In place of calculations or measurements, all entries below give a machine-learned model's estimate of what the named method would yield. Some random noise has been added.

Note on a substitutional Zn atom adjacent to the Fe_i defect in Ge (Fd-3m): pair binding energy (energy of the isolated neutral defects minus that of the neutral pair) with ML-HSE06 is 1.5 eV.
ML-HSE06 predicts the neutral-state binding energy for an interstitial Na atom with the vanadium interstitial as its nearest neighbour in Ge (Fd-3m) to be about 1.25 eV.
Based on ML-HSE06, the neutral-pair binding energy for the nearest-neighbour pair of the vanadium-on-Ge substitution and substitutional W on the Si site in SiGe, ordered as zinc blende (the real alloy is random) is estimated at 2.1 eV.
[ML-HSE06] The pair binding strength (energy by which the neutral pair lies below its separate neutral constituents) for an interstitial Na atom and the Ti_Si substitutional defect side by side in silicon is about 0.6 eV.
The ML-HSE06 value of the association energy (energy released on pairing, with all species neutral) for Pd substituting for Si adjacent to Pt on the Ge sublattice in SiGe (F-43m) is 0.4 eV.
For the incremental binding energy (separate cluster and interstitial minus the combined complex, all neutral) for an extra B atom between lattice sites bound to a vacant site bordered by two Be in substitutional positions in silicon, the ML-HSE06 value is 4.4 eV.
System: As substituting for Ge in the first coordination shell of the vanadium interstitial in SiGe, ordered as zinc blende (the real alloy is random); functional: ML-HSE06; defect binding energy (pair and separate parts all uncharged, positive means bound): 0.6 eV.
ML-HSE06 puts the neutral-pair binding energy for a single N interstitial directly beside substitutional F on the Si site in SiGe, ordered as zinc blende (the real alloy is random) at 2.18 eV.
ML-HSE06 complex binding energy (sum of the two neutral formation energies minus that of the neutral pair) for a pair of adjacent defects in SiGe (F-43m) comprising interstitial Ta and Mg on the Ge sublattice: 2.0 eV.
The ML-HSE06 number for the binding energy (drop in energy from two distant neutral defects to one neutral pair) of the first-neighbour pair formed by the Li interstitial and the Br_Si substitutional defect in SiGe (F-43m) is about 1.1 eV.
For the interstitial detachment energy (cost of moving the added interstitial far from the cluster, all species neutral) for the dopant-decorated vacancy Ge4V in silicon with interstitial B attached, the ML-HSE06 value is 6.71 eV.
ML-HSE06 interstitial detachment energy (cost of moving the added interstitial far from the cluster, all species neutral) for an extra N atom between lattice sites trapped by the C3V complex in Ge: 3.59 eV.
We report the ML-HSE06 neutral complex binding energy for substitutional C on the Si site in the first coordination shell of the Ni interstitial in Si as 0.6 eV.
Entry for a substitutional Cl atom as a nearest neighbour of Na on the Ge sublattice in germanium (remark: all defects neutral): ML-HSE06 defect-defect binding energy = 2.91 eV.
The pairwise binding energy obtained with ML-HSE06 for a defect pair in silicon with one Y atom in place of a host Si atom next to the Mn_i defect (remark: all defects neutral) is 2.21 eV.
